Within ML-r2SCAN, Mg₁₄Sc₇Co₄Ni₄ (P6₃/mmc) is found to have an avg. Im ε_inter for λ from 800 to 2500 nm of 47.7.
Within ML-r2SCAN, In₂VC₂ (C2/m) is found to have an avg. Im ε_inter for λ from 800 to 2500 nm of 25.0.
LaInAgB₂Au₅ (Cm) was studied in ML-r2SCAN, where its avg. Im ε_inter for λ from 800 to 2500 nm equals 40.9.
Ti₃Co₂Au (P4/mmm) was studied in ML-r2SCAN, where its avg. Im ε_inter for λ from 800 to 2500 nm equals 33.3.
BaEu3Zn4Sn4As4 (I4/mmm) was studied in ML-r2SCAN, where its avg. Im ε_inter for λ from 800 to 2500 nm equals 16.1.
Ra₂ScAlPd₂₆ (I4/mmm) was studied in ML-r2SCAN, where its avg. Im ε_inter for λ from 800 to 2500 nm equals 44.8.
Ta₄Ga₂C (C2/m) was studied in ML-r2SCAN, where its avg. Im ε_inter for λ from 800 to 2500 nm equals 27.3.
Zr3NbO (Pm-3m) was studied in ML-r2SCAN, where its avg. Im ε_inter for λ from 800 to 2500 nm equals 40.5.
NbGe₇ (Fm3̄m) was studied in ML-r2SCAN, where its avg. Im ε_inter for λ from 800 to 2500 nm equals 57.4.
ZnSb5Bi (P4/mmm) was studied in ML-r2SCAN, where its avg. Im ε_inter for λ from 800 to 2500 nm equals 75.3.
PdCuP (Cmcm) was studied in ML-r2SCAN, where its avg. Im ε_inter for λ from 800 to 2500 nm equals 25.0.
DyGeSn (P6₃mc) was studied in ML-r2SCAN, where its avg. Im ε_inter for λ from 800 to 2500 nm equals 34.2.